Values estimated by a neural network for possibly hypothetical materials (not first-principles results)

ML-r²SCAN+rVV10 predicts that magnesium orthogermanate (111) (Fd-3m)/Cs<sub>2</sub>PdSn<sub>2</sub> (11-20) (P-3m1) (remark: this method failed a lab check) has a W<sub>sep</sub> of 1.36 J/m². ML-r²SCAN+rVV10 gives Ag<sub>2</sub>BaS<sub>2</sub> (0001) (P-3m1)/strontium orthotitanate (001) (I4/mmm) (remark: this method failed a lab check) a W<sub>sep</sub> of 0.84 J/m². ML-r²SCAN+rVV10 gives tantalum dioxide (101) (P4<sub>2</sub>/mnm)/Cu<sub>3</sub>Au (110) (Pm-3m) (remark: this method failed a lab check) a W<sub>sep</sub> of 1.77 J/m². ML-r²SCAN+rVV10 gives vanadium (111) (Im-3m)/PtCoO<sub>2</sub> (0001) (R-3m) (remark: this method failed a lab check) a W<sub>sep</sub> of 6.96 J/m². ML-r²SCAN+rVV10 gives gold (100) (Fm-3m)/AlInP<sub>2</sub> (112) (P-4m2) [zincblende (110)] (remark: this method failed a lab check) a W<sub>sep</sub> of 1.57 J/m². ML-r²SCAN+rVV10 gives AlGaAs<sub>2</sub> (112) (P-4m2) [zincblende (110)]/strontium zirconate (100) (Pm-3m), lattice match 4 (remark: this method failed a lab check) a W<sub>sep</sub> of 1.02 J/m². ML-r²SCAN+rVV10 predicts that Im-3m W(100) on Pm-3m VTc(110) (remark: this method failed a lab check) has a W<sub>sep</sub> of 5.75 J/m². ML-r²SCAN+rVV10 gives calcium pyrotantalate (110) (Fd-3m)/Y<sub>3</sub>TaO<sub>7</sub> (100) (C222<sub>1</sub>) (remark: this method failed a lab check) a W<sub>sep</sub> of 2.15 J/m². ML-r²SCAN+rVV10 gives ruthenium dioxide (100) (P4<sub>2</sub>/mnm)/Sr<sub>2</sub>Sn (100) (Pnma) (remark: this method failed a lab check) a W<sub>sep</sub> of 2.50 J/m². ML-r²SCAN+rVV10 gives TbHg (110) (Pm-3m)/molybdenum disulfide (0001) (P6<sub>3</sub>/mmc) (remark: this method failed a lab check) a W<sub>sep</sub> of 1.07 J/m². ML-r²SCAN+rVV10 gives P63/mmc YCuO2(11-22) on F-43m AlAs(110) (remark: this method failed a lab check) a W<sub>sep</sub> of 1.56 J/m². ML-r²SCAN+rVV10 predicts that Co<sub>2</sub>FeAl (111) (Fm-3m)/indium monoselenide (0001) (P6<sub>3</sub>/mmc) (remark: this method failed a lab check) has a W<sub>sep</sub> of 1.51 J/m².